crystal & symmetry & method & E$_{vac}$ − E$_{VBM}$ [eV] \\
\hline
(211)-oriented Ag$_2$As$_7$I surface & P2$_1$3, No. 198 & ML-r2SCAN meta-GGA & 5.2 \\